Estimates, from a fitted model

# ML-estimated thermal conductivity [W/(m K)]; ML-estimated shear modulus [GPa]
orthorhombic AsSbSe3 (Pnma, #62): 0.78 14.8
cubic MgReSb (F-43m, #216): 8.7 69
Cu3SnSb3P7: 3.01 39.0
Sc3W4N11: 8.1 76
Zn0.84Be0.04Mg0.072Cd0.048Se: 3.40 26.9
AuI2.85Br0.15: 0.467 6.7
tetragonal CsLi5Te3 (P4_2/mnm, #136): 1.56 13.5
Ti0.1Hf0.9C0.97: 30.1 191
Al0.11Ga0.89N: 30.5 114
NbCu3Se0.7S3.3: 2.88 26.8
rhombohedral SnNF (R-3m, #166): 11.9 63
KGaS2: 2.77 14.3
MnAsS3: 2.80 19.5
Ga4InSb5: 8.3 30.1
P42/mnm ZrTe1.95S0.05: 2.44 20.4
orthorhombic La3LuTe6 (Pnnm, #58): 0.83 25.5